Approximate values: calculated results with some random noise added.

Evaluating the E(4−/5−) - E_VBM for the W–Al complex (W_Hf–Al_Hf) in ordered Hf0.5Zr0.5O2 (Pc, alloy with ordered site occupancy) (remark: some electrons of Al_Hf–W_Hf(-4) may be the host's own; Al_Hf–W_Hf(-4) may not be converged; some electrons of Al_Hf–W_Hf(-5) may be the host's own; Al_Hf–W_Hf(-5) may not be converged) with approximate PBE0 gives 5.54 eV.
Approximate r2SCAN predicts the E(solute at interface) − E(solute in bulk Al0.25Ga0.75N) for F_i at the Al0.25Ga0.75N/GaN(0001) heterointerface (0.95×10¹⁴ cm⁻²) to be about -0.03 eV.
According to approximate r2SCAN+rVV10 with HSE06 band edges, the conduction band offset Ec(GaP) − Ec(SrTe) for F-43m GaP(100) on Fm-3m SrTe(100) equals 0.4 eV.
The table lists the approximate HSE06 ΔEm ([0 0 1] direction) for interstitial Zr diffusion in polar orthorhombic hafnium(IV) oxide (Pca21, charge state +4) (remark: r2SCAN's barrier changed by +0.48 eV from the smaller supercell to the larger, so it may not be converged in the cell's size) as 2.86 eV.
Within approximate r2SCAN, the Em (3D) for V_Si-mediated S_Si diffusion in diamond-cubic elemental silicon (Fd-3m, charge state 0) (remark: By r2SCAN's final energies the form with 2 unpaired electrons is 0.03 eV lower, but its own barrier failed a test; By HSE06's final energies the form with 2 unpaired electrons is 0.12 eV lower, but its own barrier failed a test) comes to 1.7 eV.
Density functional theory with approximate HSE06 puts the metastable E_CBM - E(−/2−) for the O–O complex (O_i–O_i) in β-gallium sesquioxide at 1.64 eV.
Question: For LiNbO2(0001) grown on ferroelectric orthorhombic HfO2(210), what is the valence band offset Ev(LiNbO2) − Ev(HfO2) in approximate r2SCAN+rVV10 with HSE06 band edges? Answer: 3.31 eV.
The predicted highest transition-state energy among solute hops for Cu migration by the vacancy mechanism in CdTe (F-43m, zinc-blende, on Cd's site, paired with a vacancy of Cd, charge -3) (remark: The guest and the vacancy have formal charges of one sign, so they may repel, and be kept together only by the definition), using approximate HSE06, is about 1.65 eV.
Estimated pair binding energy (positive if bound) for (Y_Hf-V_O)^+ from Y_Hf^- + V_O^2+ for Y on Hf's site next to a vacancy of O in HfZrO4 (Pc, an ordered alloy) (approximate HSE06): about 0.75 eV.
If you need the pair binding energy (positive if bound) for neutral pair from neutral constituents for the H–Hf complex (H_i–Hf_La) in hexagonal lanthanum sesquioxide (P-3m1) (remark: a level of Hf_La(0) may be missing), approximate HSE06 gives 3.89 eV.
In the case of the Ge–C complex (Ge_Zr–C_O) in monoclinic zirconium(IV) oxide (P21/c), the metastable E_CBM - E(3+/2+) from approximate HSE06 is about 3.35 eV.
